{"formula": "a-GeO2-WO3-SiO2 (molar ratio 54:27:19)", "xc": "ML-r2SCAN+rVV10", "remark": "a learned potential made the glass", "mass density (ρ) [g/cm^3]": 4.00}
{"formula": "a-HfO2-Sc2O3-ZrO2-Y2O3 (molar ratio 41.2:18.7:33.8:6.2)", "xc": "ML-r2SCAN+rVV10", "remark": "a learned potential made the glass", "mass density (ρ) [g/cm^3]": 6.44}
{"formula": "a-YO0.77N0.49", "xc": "ML-r2SCAN+rVV10", "remark": "a learned potential made the glass", "mass density (ρ) [g/cm^3]": 5.00}
{"formula": "amorphous N73Ca11Zr10Si6 oxynitride with 40% N", "xc": "ML-r2SCAN+rVV10", "remark": "a learned potential made the glass", "mass density (ρ) [g/cm^3]": 3.39}
{"formula": "a-Si0.66Al0.23B0.11O0.77N0.71", "xc": "ML-r2SCAN+rVV10", "remark": "a learned potential made the glass", "mass density (ρ) [g/cm^3]": 2.75}
{"formula": "a-Sn0.93In0.07O1.965", "xc": "ML-r2SCAN+rVV10", "remark": "a learned potential made the glass", "mass density (ρ) [g/cm^3]": 6.60}
{"formula": "amorphous Ge20As14Sb12Te54", "xc": "ML-r2SCAN+rVV10", "remark": "a learned potential made the glass", "mass density (ρ) [g/cm^3]": 5.49}
{"formula": "a-TeO2-La2O3 (molar ratio 85.7:14.3)", "xc": "ML-r2SCAN+rVV10", "remark": "a learned potential made the glass", "mass density (ρ) [g/cm^3]": 5.59}